The numbers that follow are not calculations or measurements: all are machine-learned estimates of what the specified method would give. Some random noise has been added.

For the nearest-neighbour pair of one N atom in place of a host Ge atom and one Fe atom in an interstitial position in SiGe (F-43m) (remark: all defects neutral), surrogate HSE06 gives the pairwise binding energy as 2.1 eV.
For a pair of adjacent defects in zinc-blende GaAs comprising Sc at a site normally held by Ga and the H_i defect, the defect-pair binding energy (all species neutral, positive for attraction) expected from surrogate HSE06 is 0.8 eV.
Using surrogate r2SCAN+rVV10, we find that the interfacial work of separation for Cu(111) in contact with NaTaO3(010) (orthorhombic perovskite structure) across an interface containing H at 2/3 monolayer coverage (remark: this method failed a lab check: a work of adhesion's change between two substrates) is 0.29 J/m2.
Applied to the Al_i defect at the interface of Rh2Si on Si(111) (remark: an idealized interface), surrogate r2SCAN gives the interface segregation energy (lowest-energy interface site minus semiconductor bulk site) as about -3.7 eV.
The predicted relaxed separation work for the Sr(111)/V2C(111) (ζ-Fe2N structure) interface with H at a dose of 1.1e15 cm^-2 (remark: this method has passed no lab check, and failed one on pairs that react), using surrogate r2SCAN+rVV10, is about 1.8 J/m2.
Going by surrogate HSE06, the capture energy (drop in energy on adding one neutral interstitial to the neutral cluster) for the complex formed when an extra Sc atom between lattice sites joins a vacant site bordered by two Ga in substitutional positions in silicon should be 2.52 eV.
